Properties predicted by machine learning for materials that may not exist.

formula  space group  functional  strongest infrared line wavenumber [cm-1]
Mg3InN  Pm-3m  ML-r2SCAN  370
Ag6TaVSe8  P-4m2  ML-r2SCAN+rVV10 and r2SCAN  287
K2CeScSe4  #10  ML-r2SCAN+rVV10 and r2SCAN  146
RbMoH2Cl8  #2  ML-r2SCAN+U+rVV10 and HSE06  1257
Mn2GaNbO6  #1  ML-r2SCAN+U and HSE06  411
CsHg2AlSe4  #152  ML-r2SCAN  348
Ba2La2O5  Cmce  ML-r2SCAN  157
Sr2CaB6S12  #148  ML-r2SCAN  939
AsNbO4  Cmcm  ML-PBEsol+U  427
C24H18N4  #2  ML-r2SCAN  1668
ScTaO4  P2/c  ML-r2SCAN  511
ordered Zn0.5Cd0.5S  #26  ML-r2SCAN  242
Hf2Ni3TeAuO12  #36  ML-r2SCAN+U and HSE06  495
CaMgW4O12  P63  ML-r2SCAN+U and HSE06  564
KCaAs  #129  ML-r2SCAN+rVV10 and r2SCAN  202
LuSbO4  #88  ML-r2SCAN and HSE06  574
YMg5Ni4PS8O5  P-1  ML-r2SCAN+U and HSE06  760
Ca9Cu2Zn4O14  #156  ML-r2SCAN  294
Mg19As4Se9S2O2  P-1  ML-r2SCAN+rVV10 and r2SCAN  372
BaGa2Se4  Cccm  ML-r2SCAN+rVV10 and r2SCAN  214
CuIrF6  P-1  ML-PBEsol+U  555
Ga2Te2S  I41md  ML-r2SCAN+rVV10 and r2SCAN  311
Mg2FeNb2O8  #15  ML-r2SCAN+U and HSE06  550
Tl2ZnF4  #33  ML-r2SCAN+rVV10 and r2SCAN  310
SrOsF5  #15  ML-r2SCAN+U and HSE06  537
MnSb2F8  P321  ML-r2SCAN+rVV10 and r2SCAN  391
NaO2  #61  ML-r2SCAN and HSE06  393
V4Fe4Cu2O17  R-3  ML-PBEsol+U  709
Sr3MnTl8I16  #71  ML-r2SCAN+rVV10 and r2SCAN  87
Li2BeTiO4  #7  ML-r2SCAN  738
Al2Te2Se  #44  ML-r2SCAN+rVV10 and r2SCAN  326
HfScTa3Hg2O10  C2/m  ML-r2SCAN  452